{"compound": "Sr3RhAu", "space_group": "P21/m", "method": "ML-r2SCAN", "−Re(ε)/Im(ε) at a wavelength of 633 nm": 0.16}
{"compound": "LaRuIrP2", "space_group": "P4/nmm", "method": "ML-r2SCAN", "−Re(ε)/Im(ε) at a wavelength of 633 nm": 0.00}
{"compound": "HfScCoB2Ir", "space_group": "No. 25", "method": "ML-r2SCAN", "−Re(ε)/Im(ε) at a wavelength of 633 nm": 0.00}
{"compound": "Au4Pd2Ca9Sr12", "space_group": "No. 12", "method": "ML-r2SCAN", "−Re(ε)/Im(ε) at a wavelength of 633 nm": 1.37}
{"compound": "InAu3Ba2", "space_group": "No. 69", "method": "ML-r2SCAN", "−Re(ε)/Im(ε) at a wavelength of 633 nm": 0.55}
{"compound": "Pd2IrS4", "space_group": "C2/m", "method": "ML-r2SCAN", "−Re(ε)/Im(ε) at a wavelength of 633 nm": 0.02}
{"compound": "IrGa4In2Sr5", "space_group": "No. 63", "method": "ML-r2SCAN", "−Re(ε)/Im(ε) at a wavelength of 633 nm": 0.08}
{"compound": "Pd2Au3Cu3", "space_group": "No. 47", "method": "ML-r2SCAN", "−Re(ε)/Im(ε) at a wavelength of 633 nm": 0.59}
{"compound": "AlAgPdCa", "space_group": "No. 216", "method": "ML-r2SCAN", "−Re(ε)/Im(ε) at a wavelength of 633 nm": 2.73}
{"compound": "NbTa2Ca3As6", "space_group": "No. 166", "method": "ML-r2SCAN", "−Re(ε)/Im(ε) at a wavelength of 633 nm": 0.03}
{"compound": "PdAu2Te3", "space_group": "No. 11", "method": "ML-r2SCAN+rVV10", "−Re(ε)/Im(ε) at a wavelength of 633 nm": 0.35}
{"compound": "Pt21Ag5Ga3In24", "space_group": "No. 187", "method": "ML-r2SCAN", "−Re(ε)/Im(ε) at a wavelength of 633 nm": 0.55}
{"compound": "LaSc4Zn2", "space_group": "Cmmm", "method": "ML-r2SCAN", "−Re(ε)/Im(ε) at a wavelength of 633 nm": 0.27}
{"compound": "YbHg", "space_group": "Pm-3m", "method": "ML-r2SCAN", "−Re(ε)/Im(ε) at a wavelength of 633 nm": 0.65}
{"compound": "Ag2SrGe", "space_group": "No. 129", "method": "ML-r2SCAN", "−Re(ε)/Im(ε) at a wavelength of 633 nm": 0.07}
{"compound": "In4Ta", "space_group": "No. 87", "method": "ML-r2SCAN", "−Re(ε)/Im(ε) at a wavelength of 633 nm": 0.03}
{"compound": "Ni6Ag2SiB", "space_group": "No. 107", "method": "ML-r2SCAN", "−Re(ε)/Im(ε) at a wavelength of 633 nm": 0.46}
{"compound": "AuPt3PdB", "space_group": "No. 191", "method": "ML-r2SCAN", "−Re(ε)/Im(ε) at a wavelength of 633 nm": 0.53}
{"compound": "UCo3Sn15Rh3", "space_group": "C2/m", "method": "ML-r2SCAN", "−Re(ε)/Im(ε) at a wavelength of 633 nm": 0.00}
{"compound": "Cu3Ni10Sn5Rh12", "space_group": "P-4m2", "method": "ML-r2SCAN", "−Re(ε)/Im(ε) at a wavelength of 633 nm": 0.33}
{"compound": "NiPd2Ba4", "space_group": "No. 122", "method": "ML-r2SCAN", "−Re(ε)/Im(ε) at a wavelength of 633 nm": 0.08}
{"compound": "In3RhMg8", "space_group": "No. 186", "method": "ML-r2SCAN", "−Re(ε)/Im(ε) at a wavelength of 633 nm": 0.53}
{"compound": "Sc4Mg3Ca", "space_group": "No. 123", "method": "ML-r2SCAN", "−Re(ε)/Im(ε) at a wavelength of 633 nm": 0.41}
{"compound": "AlCuRhMg3Y3", "space_group": "No. 174", "method": "ML-r2SCAN", "−Re(ε)/Im(ε) at a wavelength of 633 nm": 0.33}
{"compound": "AlGa2Au4Eu", "space_group": "No. 166", "method": "ML-r2SCAN", "−Re(ε)/Im(ε) at a wavelength of 633 nm": 0.45}
{"compound": "Zr6C3SP2", "space_group": "No. 12", "method": "ML-r2SCAN", "−Re(ε)/Im(ε) at a wavelength of 633 nm": 0.00}
{"compound": "PtCa3Sr", "space_group": "No. 31", "method": "ML-r2SCAN+rVV10", "−Re(ε)/Im(ε) at a wavelength of 633 nm": 1.23}
{"compound": "TiPtZn", "space_group": "P-3m1", "method": "ML-r2SCAN", "−Re(ε)/Im(ε) at a wavelength of 633 nm": 0.17}
{"compound": "LaSr12Ba3", "space_group": "No. 123", "method": "ML-r2SCAN", "−Re(ε)/Im(ε) at a wavelength of 633 nm": 1.11}
{"compound": "NiCuCo7ScHf2", "space_group": "No. 99", "method": "ML-r2SCAN", "−Re(ε)/Im(ε) at a wavelength of 633 nm": 0.10}
{"compound": "SnAg4Zn4Mg3Ca4", "space_group": "No. 216", "method": "ML-r2SCAN", "−Re(ε)/Im(ε) at a wavelength of 633 nm": 1.26}
{"compound": "GaMg5Ca6", "space_group": "No. 119", "method": "ML-r2SCAN", "−Re(ε)/Im(ε) at a wavelength of 633 nm": 1.03}